Surrogate-model predictions for possibly hypothetical materials (not first-principles results).

1. Rh7Si2B6 in I-4m2, #119: ML-r²SCAN estimated energy band gap 0.00 eV